Learned estimates of DFT results

ML-r2SCANh gives As2 O9 Pb2 Ti1 in #161 an electronic part of the relative permittivity (εel) of 4.32.
ML-DFT-r2SCAN gives Ca1 Hg1 O6 Ti2 in #137 a r2SCAN electronic dielectric constant of 6.62.
ML-DFT-r2SCAN gives Ba8 N24 Se1 W7 in #1 a r2SCAN electronic dielectric constant of 6.30.
ML-DFT-r2SCAN predicts that NdCSe in Amm2 has an electronic part of the relative permittivity (εel) of 6.79.
ML-DFT-r2SCAN gives Mg4Zn6Se5I10 in P63 a r2SCAN electronic dielectric constant of 4.40.
ML-DFT-HSE06 predicts that FeSbP in C2 has an electronic part of the relative permittivity (εel) of 21.0.
ML-HSE06+D3 gives F1 Ir1 Se2 in #160 an electronic part of the relative permittivity (εel) of 8.1.
ML-DFT-HSE06 gives C11H15N5S in #148 an electronic part of the relative permittivity (εel) of 2.82.
ML-DFT-HSE06 gives Sr(SeCN)2 in P1 an electronic part of the relative permittivity (εel) of 3.47.
ML-DFT-HSE06 gives As12 Ga15 In5 S12 in #147 an electronic part of the relative permittivity (εel) of 7.72.
ML-DFT-HSE06 gives Ga2 Sr1 Te4 in #66 an electronic part of the relative permittivity (εel) of 7.70.
ML-DFT-r2SCAN predicts that Pr3YCo4O12 in R3m has a r2SCAN electronic dielectric constant of 8.0.